Values estimated by a neural network (not simulated directly).

HfTi₁₄Mn₁₄Nb₃Cr₇ (Pm, monoclinic) by ML-r²SCAN → spin polarisation at Fermi level -8 %
InGa₁₄Sn (Amm2, orthorhombic) by ML-r²SCAN → colour CIELAB (L*) 96